Surrogate-model predictions

Si₂N₂O (Cmc2₁, #36), Sn_{Si}-N_{O}
functional: ML-predicted DFT-HSE06
remark: shallow levels aren't counted
(-/3-) level's depth below the conduction band minimum: 0.98 eV

HfZrO4 (Pc), Be on Zr's site next to interstitial F, an ordered alloy
functional: surrogate DFT-HSE06
remark: shallow levels aren't counted
(-/3-) level's depth below the conduction band minimum: 3.55 eV

wurtzite GaN (P6₃mc, #186), Niᵢ-Zn_{Ga}
functional: ML-DFT-HSE06
remark: shallow levels aren't counted
(+/0) level's depth below the conduction band minimum: 1.8 eV

cubic BAs (F-43m), Si on B's site next to W on B's site
functional: ML-estimated DFT-HSE06
remark: shallow levels aren't counted
(2+/+) level's depth below the conduction band minimum: 0.88 eV

C (Fd-3m), Ge on C's site next to a vacancy of C
functional: surrogate DFT-HSE06
remark: shallow levels aren't counted
(+/0) level's depth below the conduction band minimum: 5 eV

4H-SiC (P63mc), F on C's site next to Sn on C's site
functional: ML-predicted DFT-HSE06
remark: shallow levels aren't counted
(3+/+) level's depth below the conduction band minimum: 2.34 eV

wurtzite AlN (P63mc), B on Al's site next to interstitial Li
functional: estimated DFT-HSE06
remark: shallow levels aren't counted
(2+/+) level's depth below the conduction band minimum: 5.55 eV

rutile SnO₂ (P4₂/mnm, #136), Zr_{Sn}-C_{O}
functional: estimated DFT-HSE06
remark: shallow levels aren't counted
(6+/4+) level's depth below the conduction band minimum: 1.6 eV

α-quartz SiO2 (P3221), Cu on Si's site next to a vacancy of O
functional: estimated DFT-HSE06
remark: shallow levels aren't counted
(2-/3-) level's depth below the conduction band minimum: 1.44 eV

monoclinic HfO₂ (P2₁/c, #14), Naᵢ-Ba_{Hf}
functional: surrogate DFT-HSE06
remark: shallow levels aren't counted
(+/-) level's depth below the conduction band minimum: 4.3 eV

β-Si₃N₄, Beᵢ-C_{Si}
functional: estimated DFT-HSE06
remark: shallow levels aren't counted
(+/0) level's depth below the conduction band minimum: 3.37 eV